These notes report only estimates from a machine-learned model of what the named methods would give, not calculations or measurements. Some random noise has been added.

As for the Hfᵢ–Sn_Si center in 4H-silicon carbide, the binding energy E_b (positive = bound) for neutral pair from neutral constituents with estimated DFT-HSE06 comes out at 0.6 eV.
Property: Eb (positive = bound) for neutral defects; system: a gallium–vacancy defect pair (Ga_{Be}–Vac_{Be}) in bromellite (beryllium monoxide); estimated DFT-HSE06 value: 7.01 eV.
We report the estimated r2SCAN+rVV10 impurity-modified work of separation for the Cr(110)/scheelite-type PbWO4(101) boundary decorated with C impurities at 1.2e15 cm⁻² (remark: this method failed a lab check: a work of adhesion's change between two substrates) as 0.5 J m-2.
Density functional theory with estimated DFT-HSE06 puts the E_bind (neutral pair from neutral constituents, positive means attraction) for As substituting for C next to Cl substituting for C in 4H-SiC (P6_3mc) at 0.9 eV.
For a complex of substitutional gallium on the aluminum site and substitutional manganese on the aluminum site in aluminum nitride, estimated DFT-HSE06 gives the association energy (neutral pair from neutral constituents, isolated defects minus complex) as about 0.7 eV.
Estimated r2SCAN+rVV10 relaxed work of adhesion for Ir(111) on monazite-type LaPO4(001) with S at a coverage of 0.29 ML trapped beneath the film (remark: this method failed a lab check: a work of adhesion's change between two substrates): 0.4 J m-2.
Turning to a P–Hf defect pair (P_Ge–Hf_i) in α-Ge, the estimated DFT-HSE06 E_bind (positive means attraction) for neutral pair from neutral constituents amounts to 0.55 eV.
The estimated DFT-HSE06 value of the binding energy E_b for neutral pair from neutral constituents (positive if bound) for the complex formed by an interstitial Zn atom and P incorporated on the O sublattice in tetragonal OSn is about 1.1 eV.
For Mg on Y's site next to Sb on O's site in cubic Y2O3 (Ia-3), the binding energy of the complex (neutral defects, energy released on pairing) expected from estimated DFT-HSE06 is 2.2 eV.
At the estimated DFT-HSE06 level, the E$_{b}$ (positive means attraction) for neutral defects for substitutional titanium adjacent to substitutional vanadium in diamond (carbon) is 1.80 eV.
